Predictions of a model fitted to DFT for real and hypothetical materials (not calculations):

Task: estimate the ML-r2SCAN result for GeSi9C10 [Pmm2].
Answer: ε$_∞$ 6.8

Task: estimate the ML-r2SCAN+rVV10 result for CaCd$_2$Sb$_2$ [P-3m1, trigonal] (T = 300 K).
Answer: lattice thermal conductivity without isotope scattering 2.0 W/(m·K)